BaMg2Ti3N3F10 [P4/nmm] (at 300 K) was studied in ML-r2SCAN, where its isotopically pure lattice thermal conductivity equals 3.6 W/(m K). Within ML-HSE06, an I-for-Cd substitution in CdGeAs₂ [I-42d, tetragonal] (remark: further charges may be stable) is found to have a transition level above valence band (+1/0) of 0.49 eV. AgNi(O₂)₂ [P-1, triclinic] was studied in ML-r²SCAN+U, where its plasma frequency equals 1.45 eV. Within ML-r²SCAN+rVV10, the (111) surface of Sr₃N₂ [Ia-3, cubic] is found to have an ionization potential of 2.06 eV. ZnGa8Al2 [P-1] was studied in ML-r2SCAN, where its predicted band gap equals 0.00 eV. La₂YSn₇ [Cmmm, orthorhombic] was studied in ML-r2SCAN, where its formation energy equals -0.61 eV per atom. F-43m CdTe(100) on P-4m2 AlInAs2(100) [zincblende (110)] was studied in ML-r²SCAN+rVV10 with HSE06 band edges, where its valence offset (film less substrate) equals -0.09 eV. the interface of AlPSb (Sb content 62.5%) with In₀.₅Al₀.₅As₀.₄₃₇₅Sb₀.₅₆₂₅, strained to GaSb (001) was studied in ML-HSE06 + SOC (remark: this method failed a lab check), where its hole barrier from the first layer into the second equals -0.12 eV. Within ML-r2SCAN, BaLaHO2 [P-4] is found to have a mean electron effective mass of 1.45 electron masses. Within ML-r²SCAN+rVV10, the Sr₂TiO₄ (001) (K2NiF4 type)–Cd (0001) interface (remark: this method failed a lab check) is found to have a work of separation of 0.66 J/m². the a-HfO₂/crystalline Lu interface was studied in ML-r2SCAN (remark: a learned potential made the glass), where its unrelaxed work of separation equals 4.74 J/m². Within ML-r2SCAN, a neutral Ru vacancy in Ti₃WRu₂ [P4/mmm, tetragonal] (at the Ru-rich extreme) is found to have a formation energy of 2.92 eV.